Estimated by a model fitted to DFT

estimated r²SCAN+rVV10 predicts that ZrN(100) covered by NbRu(110) has a W<sub>sep</sub> of 3.4 J m⁻².